crystal  space group  system  theory  remark  result
cubic Ca<sub>6</sub>ZrSi<sub>4</sub> (calcium zirconium silicide)  P-43m  -  ML-r2SCAN meta-GGA  -  formation energy -0.5 eV/atom
single-layer tin diselenide/aluminum (110) interface  -  -  ML-r²SCAN+rVV10 with HSE06 band edges  this method failed a lab check  electron barrier 0.4 eV
non-crystalline Mg<sub>0.43</sub>Ga<sub>0.29</sub>Sn<sub>0.28</sub>O<sub>1.425</sub>  -  -  ML-r²SCAN+rVV10  a learned potential made the glass  formation energy -2.2 eV/atom
orthorhombic Sn<sub>6</sub>Ta<sub>2</sub>O<sub>17</sub> (tin tantalum oxide)  Ima2  temperature: 300  ML-r2SCAN meta-GGA  -  mean lattice thermal conductivity with one isotope of each element at 300 K by the Boltzmann equation in r2SCAN 13 W/(m K)
MgGeAs2  I-42d  Se on As's site  ML-HSE06 hybrid DFT  further charges may be stable  transition level above valence band (0/-1) 1.3 eV
(3 1 1)-oriented monoclinic Tl<sub>6</sub>AtBr<sub>5</sub> surface  C2/m  -  ML-r2SCAN meta-GGA  -  ionization energy 5.7 eV
Ta2Ni3Ru  Pbca  -  ML-r²SCAN+rVV10  -  bulk modulus 256 GPa
LiBaVF6  C2  -  ML-HSE06 hybrid DFT  -  electronic permittivity 2.1
(0 0 1)-oriented monoclinic Bi<sub>3</sub>AsSe<sub>6</sub> surface  Pm  -  ML-r²SCAN+rVV10  -  surface energy 0.2 J/m2
cubic intermetallic SrCaZnSn  F-43m  -  ML-r2SCAN meta-GGA  -  plasma frequency 1.6 eV
MgNiAl5  P4/mmm  Al and Ni on each other's sites, charge: 0  ML-r2SCAN meta-GGA  -  energy to exchange two nearby atoms 1.7 eV
rhombohedral ordered MgSe<sub>0.75</sub>S<sub>0.25</sub>  R3m  strontium incorporated on the selenium sublattice  an ML model of the study of a defect (r²SCAN+rVV10, against HSE06's band edges)  further charges may be stable  defect's formation energy in mid-gap, under the growth that favours it 2.1 eV
monoclinic Al<sub>2</sub>Cu<sub>4</sub>Sn<sub>6</sub>O<sub>17</sub> (aluminum copper tin oxide)  C2/m  pair of Sn_Cu and Cu_Sn antisite defects, charge: 0  ML-r2SCAN meta-GGA  -  energy to exchange two nearby atoms 2.1 eV
triclinic AsBi<sub>3</sub>O<sub>7</sub>  P-1  -  ML-r2SCAN meta-GGA  -  electronic permittivity by r2SCAN 5.5
C22H28N2O4  P-1  -  ML-r²SCAN+rVV10  -  mean electron effective mass 6 m_e
single-layer tungsten disulfide/thallium (0001) interface  -  -  ML-r²SCAN+rVV10 with HSE06 band edges  this method failed a lab check  electron barrier 0.3 eV